Properties predicted by machine learning for materials that may not exist

ML-DFT (r2SCAN) predicts that ZrRhSb [F-43m] has a hole mass of 0.64 m_0.
ML-DFT (r2SCAN) gives In(CN2)F [R3m] a hole mass of 1.66 m_0.
ML-DFT (r2SCAN) gives CsTl(SeO₄)₂ [C2/m] a hole mass of 4.1 m_0.
ML-DFT (r2SCAN) gives BaSmZnWO₆ [Pc] a hole mass of 8.7 m_0.
ML-r2SCAN+U+rVV10 predicts that MnPtF6 [P-31m] has a hole mass of 7.1 m_0.
ML-DFT (r2SCAN) gives Mg4Nb2O9 [P-1] a hole mass of 4.8 m_0.
ML-DFT (r2SCAN) predicts that CrWCO₅ [Ama2] has a hole mass of 4.1 m_0.
ML-DFT (r2SCAN) predicts that PrCa₂O₄I [P4/mmm] has a hole mass of 1.16 m_0.
ML-DFT (r2SCAN) predicts that Yb(HGeO₂)₃ [P2₁] has a hole mass of 11.8 m_0.
ML-DFT (r2SCAN) gives CaMgCd₂SO₇ [Cc] a hole mass of 4.7 m_0.
ML-r2SCAN+rVV10 predicts that Ag2AsPSe4 [P1] has a hole mass of 1.08 m_0.
ML-DFT (r2SCAN) gives Al₂CO₄F₂ [Pnma] a hole mass of 3.9 m_0.
ML-r2SCAN+U predicts that Ga₂Fe₂Mo₄Se₇O₇ [I4₁/a] has a hole mass of 4.9 m_0.
ML-r2SCAN+rVV10 predicts that C₃H₄N₃ONaS₃ [P2₁/c] has a hole mass of 6.0 m_0.
ML-r2SCAN+rVV10 predicts that Y₄CoAl₃W₄O₂₄ [P1] has a hole mass of 10.4 m_0.
ML-DFT (r2SCAN) predicts that LuAl(BO₃)₂ [R3̄] has a hole mass of 2.52 m_0.
ML-r2SCAN+U predicts that CuMg₄O₅ [P1] has a hole mass of 5.7 m_0.
ML-DFT (r2SCAN) gives Ba3Li2TeSeF4 [I4/mmm] a hole mass of 0.92 m_0.
ML-r2SCAN+rVV10 gives Zn(NH₃)₄Cl₂ [Pna2₁] a hole mass of 4.8 m_0.
ML-DFT (r2SCAN) predicts that BaO₃ [Aea2] has a hole mass of 2.53 m_0.
ML-DFT (r2SCAN) predicts that Cs₂RbLaF₆ [Fm3̄m] has a hole mass of 4.8 m_0.
ML-r2SCAN+rVV10 gives Sr₇N₁₅F₃₁ [Pmm2] a hole mass of 20.6 m_0.
ML-r2SCAN+rVV10 gives PtS2Cl2 [P3m1] a hole mass of 1.56 m_0.
an ML model of a calculation of effective masses (r2SCAN on HSE06's structure, without spin-orbit coupling) predicts that Na₆Nb₄O₁₃ [P2₁] has an average effective mass of holes of 7.2 m_0.
ML-r2SCAN+rVV10 predicts that C₁₆H₁₆BClTaO₃ [P1̄] has a hole mass of 13.4 m_0.
ML-DFT (r2SCAN) predicts that Ti₃Pd₄As₄ [I4̄2m] has a hole mass of 0.96 m_0.
ML-r2SCAN+rVV10 gives Rb₂Mg₃Te₄ [I4̄2m] a hole mass of 1.15 m_0.
ML-DFT (r2SCAN) predicts that BaTa6O16 [Cm] has a hole mass of 4.2 m_0.
ML-r2SCAN+rVV10 predicts that (H₃O)Cl·H₂O [P2₁/c] has a hole mass of 5.4 m_0.
ML-DFT (r2SCAN) predicts that RbLiOsO3·2H2O [P1] has a hole mass of 18.1 m_0.
ML-r2SCAN+rVV10 predicts that Cd₅Bi₅S₁₀I₃Br₂ [R3̄m] has a hole mass of 1.17 m_0.
ML-r2SCAN+rVV10 predicts that Lu₂UVSn₂Se₁₂ [P2₁/m] has a hole mass of 1.49 m_0.